Machine-learning estimates, not calculations

monoclinic hafnium oxide, Fe–La defect pair (Feᵢ–La_Hf)
functional: ML-predicted HSE06
remark: shallow levels aren't counted
(+1/0) level's depth below the conduction band minimum: 3.08 eV